Estimated by a model fitted to DFT

wurtzite AlN, titanium at an aluminum site beside an In_Al substitution by estimated HSE06 -> defect-pair binding energy for In_Al(0) + Ti_Al(-1) → In_Al–Ti_Al(-1) 0.08 eV
InGaZnO4 (space group P2/m), interstitial Mn next to a N_i interstitial, an ordered alloy by surrogate HSE06 -> E_B (neutral) 1.76 eV
wurtzite GaN, F at a site normally held by N in the first coordination shell of one La atom in place of a host Ga atom by ML-predicted HSE06 -> neutral binding energy 1.1 eV
theta-Al2O3 (space group C2/m), nearest-neighbor pair of a Na_Al substitution and substitutional Hf on the Al sublattice by ML-HSE06 -> binding energy for E_F pinned at mid-gap 1.21 eV
cubic Y2O3 (space group Ia-3), Cu on Y's site next to a vacancy of Y by surrogate HSE06 -> binding energy when E_F lies at mid-gap -0.29 eV
cuprite Cu2O, single La atom replacing Cu next to an extra Mn atom between lattice sites by ML-HSE06 -> binding energy (positive if they attract) (La_Cu(+1) + Mn_i(0) → La_Cu–Mn_i(+1)) 0.82 eV
Hf0.5Zr0.5O2 in hafnia's polar orthorhombic form, with Hf and Zr in alternate (001) planes, W_Hf-Cu_i complex by ML-estimated HSE06 -> fixed-charge binding energy (q = +1) 0.44 eV
C (space group Fd-3m), S on C's site next to Se on C's site by surrogate HSE06 -> neutral binding energy 2.41 eV
zinc-blende SiGe (space group F-43m), nearest-neighbour configuration of the B_Ge substitutional defect and the P_Ge substitutional defect, an ordered alloy by estimated HSE06 -> binding energy of the complex formed via B_Ge(-1) + P_Ge(+1) → B_Ge–P_Ge(0) 0.2 eV
β-SiC, P_Si-Na_i pair by ML-HSE06 -> neutral-state association energy -0.54 eV
low quartz (SiO2), extra O atom between lattice sites and the Ca-on-Si substitution side by side by surrogate HSE06 -> binding energy (Fermi level at the conduction band's bottom) -1.89 eV
diamond-cubic Ge, one Fe atom in an interstitial position directly beside the Al_Ge substitutional defect by ML-predicted HSE06 -> binding energy (positive if they attract) (Fermi level at the valence band's top) 0.59 eV
sinoite (Si2N2O), Al occupying one Si site as a nearest neighbour of F substituting for N by ML-predicted HSE06 -> binding energy with pair and constituents neutral 3.37 eV
HfO2 (space group Pca21), nearest-neighbour pair of a single Hf vacancy and substitutional N on the O site by ML-estimated HSE06 -> binding energy (Fermi level at mid-gap) -0.66 eV
β-Ga2O3, Cl on O's site next to Re on Ga's site by surrogate HSE06 -> binding energy (positive if they attract) (Cl_O(+1) + Re_Ga(+1) → Cl_O–Re_Ga(+2)) -0.61 eV
monoclinic ZrO2 (space group P21/c), substitutional Fe on the Zr site immediately neighbouring an extra Na atom between lattice sites by surrogate HSE06 -> binding energy for Fe_Zr(-2) + Na_i(+1) → Fe_Zr–Na_i(-1) 1 eV